Formula	Symmetry	System	Theory	Formation energy of a pair of neighbouring anti-site defects [eV]
PdSb2	Pa-3	Sb and Pd on each other's sites, charge: 0	ML-r2SCAN meta-GGA	2.6
BiPO3	P2/m	bismuth–phosphorus anti-site defect pair, charge: 0	ML-r2SCAN+rVV10	2.7
ZnSiTeO6	P4_2nm	zinc–oxygen anti-site defect pair, charge: 0	ML-r2SCAN meta-GGA	8.0
AgIn4	P3121	In and Ag on each other's sites, charge: 0	ML-r2SCAN meta-GGA	0.3
Cr2GeO4	Fddd	chromium–germanium anti-site defect pair, charge: 0	ML-r2SCAN+U	3.0
Pd2P	Fm-3m	P and Pd on each other's sites, charge: 0	ML-r2SCAN meta-GGA	2.7
wolframite NbInO4	-	indium–niobium anti-site defect pair, charge: 0	ML-r2SCAN meta-GGA	1.2
Os2Au3	I4/mmm	Au and Os on each other's sites, charge: 0	ML-r2SCAN meta-GGA	0.7
Ga2CoMg3Y3	P-62m	gallium–cobalt anti-site defect pair, charge: 0	ML-r2SCAN meta-GGA	0.4
Sc5Ru19As12	Ama2	Ru and Sc on each other's sites, charge: 0	ML-r2SCAN meta-GGA	2.0
Fe2P3	P-3m1	phosphorus–iron anti-site defect pair, charge: 0	ML-r2SCAN meta-GGA	3.5
CuNaBa3O6	P2_1	barium–sodium anti-site defect pair, charge: 0	ML-r2SCAN meta-GGA	1.4
Cu3SiO10P2	P2_1/m	copper–silicon anti-site defect pair, charge: 0	ML-r2SCAN meta-GGA	3.2
NiLuSi2	Cmcm	silicon–nickel anti-site defect pair, charge: 0	ML-r2SCAN meta-GGA	1.5
ZnFe7Si16W16	I4/mcm	iron–tungsten anti-site defect pair, charge: 0	ML-r2SCAN meta-GGA	0.3
CsK2Au3Bi2	R-3m	Au and Cs on each other's sites, charge: 0	ML-r2SCAN+rVV10	2.4